Machine-learning estimates, not calculations

Within ML-HSE06, lanthanum replacing a boron atom next to a H_i interstitial in zinc-blende BN (remark: shallow levels aren't counted) is found to have a transition level above valence band (+1/-1) of 4.31 eV.
The C_N-La_Al pair in wurtzite AlN (P63mc) was studied in estimated HSE06 (remark: shallow levels aren't counted), where its +3/+1 ionization level above the VBM equals 0.69 eV.
Al occupying one Ga site adjacent to Si occupying one Ga site in zinc-blende GaP (F-43m) was studied in ML-estimated HSE06, where its binding energy evaluated at mid-gap equals 0 eV.
Within surrogate HSE06, substitutional Se on the O site directly beside Y occupying one Zr site in zircon, ZrSiO4 is found to have a complex binding energy with E_F at mid-gap of 0.05 eV.
Within surrogate HSE06, one Mo atom in place of a host Hf atom next to the O monovacancy in monoclinic HfO2 (P21/c) (remark: shallow levels aren't counted) is found to have a transition level for +2/+1 relative to the VBM of 3.34 eV.
The Al_Ge-In_Ge complex in diamond-cubic Ge was studied in ML-HSE06, where its binding energy (positive if they attract) (Al_Ge(-1) + In_Ge(-1) + 2 h⁺ → Al_Ge–In_Ge(0)) equals -0.12 eV.
Within estimated r2SCAN, Pd(i)(+1) in ZrO2 (P42/nmc) (tetragonal) is found to have an activation energy for migration of 1.69 eV.
The 1NN complex of a single Ti atom replacing W with one Cr atom in an interstitial position in 2H-WS2 (P63/mmc) was studied in ML-predicted HSE06, where its binding energy (positive if they attract) (Ti_W(-2) + Cr_i(+2) → Ti_W–Cr_i(0)) equals 2.26 eV.